{"formula": "amorphous Si69Al16La15 oxynitride with 20% N", "xc": "ML-DFT-r2SCAN", "remark": "a learned potential made the glass", "ΔE_form [eV per atom]": -2.65}
{"formula": "glassy antimony-selenium-sulfur (17 at.% Sb, 70 at.% Se and 13 at.% S)", "xc": "ML-r2SCAN+D3", "remark": "a learned potential made the glass", "ΔE_form [eV per atom]": 0.00}
{"formula": "glassy La-Si-Al-O (cation ratio La:Si:Al = 67:24:9)", "xc": "ML-DFT-r2SCAN", "remark": "a learned potential made the glass", "ΔE_form [eV per atom]": -3.47}
{"formula": "glassy germanium-silicon-tellurium-selenium (25 at.% Ge, 12 at.% Si, 24 at.% Te and 39 at.% Se)", "xc": "ML-r2SCAN+D3", "remark": "a learned potential made the glass", "ΔE_form [eV per atom]": -0.14}
{"formula": "glassy gallium-germanium-sulfur (10 at.% Ga, 31 at.% Ge and 59 at.% S)", "xc": "ML-r2SCAN+D3", "remark": "a learned potential made the glass", "ΔE_form [eV per atom]": -0.35}
{"formula": "glassy antimony-selenium (12 at.% Sb and 88 at.% Se)", "xc": "ML-r2SCAN+D3", "remark": "a learned potential made the glass", "ΔE_form [eV per atom]": 0.04}
{"formula": "amorphous Si50Al50 oxynitride with 39% N", "xc": "ML-DFT-r2SCAN", "remark": "a learned potential made the glass", "ΔE_form [eV per atom]": -2.22}
{"formula": "glassy Si-Al-Y-O (cation ratio Si:Al:Y = 47:40:13)", "xc": "ML-DFT-r2SCAN", "remark": "a learned potential made the glass", "ΔE_form [eV per atom]": -3.11}